Surrogate-model predictions

Ag (111) (Fm3̄m) on a SnNb₂O₆ (100) (C2/c) substrate
functional: ML-r2SCAN+rVV10
remark: this method failed a lab check: work of separation
work of separation: 0.64 J/m²

WB (112) (I4₁/amd) on a NaCl (100) (Fm3̄m) substrate
functional: ML-r2SCAN+rVV10
remark: this method failed a lab check: work of separation
work of separation: 0.48 J/m²

MgB₂ (101̄1) (P6/mmm) on a Ta₅B₆ (010) (Cmmm) substrate
functional: ML-r2SCAN+rVV10
work of separation: 4.17 J/m²

NbRu (101) (P4/mmm) on a Gd₂O₃ (110) (Ia3̄) substrate
functional: ML-r2SCAN+rVV10
remark: this method failed a lab check: work of separation
work of separation: 2.25 J/m²

K₂PtCl₄ (100) (P4/mmm) on a La₂O₂Se (0001) (P3̄m1) substrate
functional: ML-r2SCAN+rVV10
work of separation: 0.34 J/m²

Al (100) (Fm3̄m) on a RuAs₂ (101) (Pnnm) substrate
functional: ML-r2SCAN+rVV10
remark: this method failed a lab check: work of separation
work of separation: 2.32 J/m²

I-42d AgAlTe2(101) on Fm-3m CdF2(110)
functional: ML-r2SCAN+rVV10
work of separation: 0.8 J/m²

YGe (001) (Cmcm) on a TlCl (100) (Pm3̄m) substrate
functional: ML-r2SCAN+rVV10
remark: this method failed a lab check: work of separation
work of separation: 0.87 J/m²